Surrogate-model predictions (not first-principles results):

Calculations on CsPaCl6 (C2/m) with ML-r2SCAN+rVV10 yield an estimated band-gap energy of 2.88 eV.

Calculations on Fe4BaAs12 skutterudite with ML-DFT (r2SCAN) yield a plasma frequency of 1.20 eV.